Machine-learning estimates for materials that may not exist (not first-principles results).

amorphous Si$_{0.54}$Al$_{0.32}$Zr$_{0.07}$Ca$_{0.07}$O$_{0.742}$N$_{0.685}$ | ML-r²SCAN+rVV10 (remark: a learned potential made the glass) | ΔE$_{form}$: -2.17 eV/atom
Pnma NiSi(001) on I4/mcm Zr2Si(001) | ML-r²SCAN+rVV10 (remark: this method failed a lab check) | W$_{sep}$: 4.05 J/m²
LaLuO$_3$/KNbO$_3$ interface on SrTiO$_3$(001) | an ML model of a dielectric-dependent hybrid with spin–orbit coupling (remark: this method failed a lab check) | conduction band discontinuity ΔE$_c$ (positive if higher in KNbO$_3$): -4.04 eV
ZrIr3 on Si(111), with segregated Ga | ML-r²SCAN with HSE06 band edges (remark: this method failed a lab check) | Schottky barrier Φ$_n$: 0.62 eV
Al$_{0.1875}$Ga$_{0.8125}$As$_{0.875}$P$_{0.125}$/AlAs interface on InP(001) | ML-HSE06 with spin–orbit coupling (remark: this method failed a lab check) | conduction band discontinuity ΔE$_c$ (positive if higher in AlAs): 0.17 eV
WIr on ZnS(001) | ML-r²SCAN | specific interfacial energy: 1.80 J/m²
CaCoGe$_3$ (space group I4mm), cobalt–germanium anti-site defect pair, charge: 0 | ML-r²SCAN | swap energy ΔE$_{swap}$ for two nearby atoms: 1.37 eV
InS (space group Pm-3m), (111) surface | ML-r²SCAN+rVV10 | surface formation energy: 0.14 J/m²